Values estimated by a neural network for real and hypothetical materials:

When Al8Zn3GeIn12 [Pm, no. 6] is calculated with ML-r2SCAN, the estimated band gap is 0.00 eV.
When the Ir-Zn-Sn compound Ir2ZnSn2 [Pna21, no. 33] is calculated with ML-r2SCAN, the shear modulus is 60 GPa.
We ran ML-r2SCAN on Mg2GeF6 [P-31m, no. 162] and found that its hole mass is 1.39 m_e.
When CuIn2Te4 (copper indium telluride) [Fd-3m, no. 227] is calculated with ML-r2SCAN, the phonon-limited resistivity at 300 K is 67 μΩ cm.
When IrSn on an a-ZrO2 substrate, interfacial oxygen 4.5 nm⁻² is calculated with ML-r2SCAN (remark: a learned potential made the glass), the unrelaxed work of separation is 2.33 J/m².
We ran ML-HSE06 on Bi15AuV16O64 (bismuth gold vanadium oxide) [I-4m2, no. 119] and found that its estimated band gap is 2.31 eV.
When the Sn (100)–Nb2C (01−11) interface is calculated with ML-r2SCAN+rVV10 (remark: this method failed a lab check), the work of separation is 2.36 J/m².
When a-Ge–Sn–Ga–W–O (11.8 at.% Ge, 9.2 at.% Sn, 6.9 at.% Ga, 4.9 at.% W and 67.2 at.% O) is calculated with ML-r2SCAN+rVV10 (remark: a learned potential made the glass), the formation energy is -1.83 eV/atom.
When a-Ti–Ge–Zr–O (21.7 at.% Ti, 9.7 at.% Ge, 2 at.% Zr and 66.7 at.% O) is calculated with ML-r2SCAN (remark: a learned potential made the glass), the static dielectric constant is 19.0.
When the (001) face of MgY2Si (magnesium yttrium silicide) [Pmma, no. 51] is calculated with ML-r2SCAN, the work function is 3.31 eV.
When an In_{Cu} center in α-CuAlCl4 is calculated with ML-r2SCAN with HSE06 band edges (remark: further charges may be stable), the transition level above valence band (+1/0) is 1.53 eV.
When HoScHg [Pnma] is calculated with ML-r2SCAN, the bulk modulus is 70 GPa.
We ran ML-HSE06 on RaCo2(AsO4)2(01-12) surface [R-3, no. 148] (from the bulk band edges) and found that its ionization energy is 6.75 eV.
When Se on Br's site in IBr [I41/amd] is calculated with ML-DD-RSH-CAM (remark: further charges may be stable), the transition level above valence band (0/-1) is 1.39 eV.
We ran ML-r2SCAN+U on Sn2VO5 (tin vanadium oxide) [P1, no. 1] and found that its plasma frequency is 0.91 eV.
We ran ML-r2SCAN+rVV10 on C14H16MnLa2O6 [P21/c] and found that its energy of formation is -0.68 eV/atom.
When CaBeZn4O6 (calcium beryllium zinc oxide) [P-1, no. 2] is calculated with ML-r2SCAN, the electronic permittivity is 3.80.
When NiCo2Se4 (nickel cobalt selenide) [C2/m, no. 12] is calculated with ML-r2SCAN, the estimated band gap is 0.00 eV.
We ran ML-r2SCAN+rVV10 with HSE06 band edges on the Pnma GdAlO3 (100)/F-43m BN (110) heterointerface (remark: 4f levels left out) and found that its valence offset (film less substrate) is -2.13 eV.
When a-La–Si–Al–O (17.7 at.% La, 11.7 at.% Si, 8.3 at.% Al and 62.3 at.% O) is calculated with an ML model of a learned potential, the density is 4.57 g/cm³.
We ran ML-HSE06 on CaAgTlF6 (calcium silver thallium fluoride) [P42nm, no. 102] and found that its electronic permittivity is 2.39.
We ran ML-r2SCAN on Pb2USeS8 [P21/c, no. 14] (at T = 300 K) and found that its isotopically pure lattice thermal conductivity is 0.81 W/(m K).
When a V_{Zn}^{0} center in Al3ZnCrFe4W2 [Pmmm, no. 47] (Zn-rich) is calculated with ML-r2SCAN, the defect formation energy is 1.60 eV.
We ran ML-r2SCAN on La2Ga2Si3 (lanthanum gallium silicide) [C2/m, no. 12] and found that its bulk modulus is 73 GPa.